Rough figures, taken from calculations and perturbed at random

Se migration by the vacancy mechanism in C (Fd-3m) (diamond-cubic, on C's site, paired with a vacancy of C, charge 0) was studied in approximate HSE06 hybrid DFT (remark: r2SCAN's barrier changed by +0.40 eV from the smaller supercell to the larger, so it may not be converged in the cell's size; The program warned of excitonic_instability at the lowest form or on the highest hop, so an electronic state may not be the lowest; At the highest saddle the closed shell isn't the lowest electronic state), where its 3D migration energy barrier E<sub>m</sub> equals 9 eV.
Within approximate r2SCAN meta-GGA, diffusion of zinc-site cadmium via zinc vacancies in zinc-blende ZnSe (F-43m) (q = -2) is found to have a 3D migration energy barrier E<sub>m</sub> of 0.85 eV.
Manganese interstitial migration in β-silicon nitride (P6<sub>3</sub>/m) (q = +2, unpaired electrons: 5) was studied in approximate r2SCAN meta-GGA, where its migration barrier along [0 0 1] equals 0.16 eV.